Predictions of a model fitted to DFT for materials that may not exist.

With ML-r2SCAN+rVV10, we obtain for C12H9ClP2O2Zr [P-1] a hole effective mass mh* of 8.2 mₑ.

With ML-r²SCAN, we obtain for Ca2Cr8O28Si [P2_1/c, no. 14] a hole effective mass mh* of 18.3 mₑ.

Calculations on Be2MgO8P2 [R3, no. 146] with ML-r²SCAN yield a hole effective mass mh* of 6.2 mₑ.

With ML-r²SCAN, we obtain for Cs2LaF5 [Pnma] a hole effective mass mh* of 16.5 mₑ.

Calculations on AsFGe13H15O5Re [P-1, no. 2] with ML-r2SCAN+rVV10 yield a hole effective mass mh* of 4.2 mₑ.

With ML-HSE06 with spin-orbit coupling where it matters, averaged at 300 K, over all directions, we obtain for Bi3Cs4HgLiMg2 [Cc, no. 9] (carriers: holes) an average hole effective mass (HSE06) of 1.02 mₑ.

Calculations on Cl11Nb3TlV [Pnma, no. 62] with ML-r2SCAN+U+rVV10 yield a hole effective mass mh* of 9.4 mₑ.

With an ML model of a calculation of effective masses (r2SCAN on HSE06's structure, without spin-orbit coupling), we obtain for As3HgS6Tl [P2_12_12_1, no. 19] a ⟨mh*⟩ of 2.13 mₑ.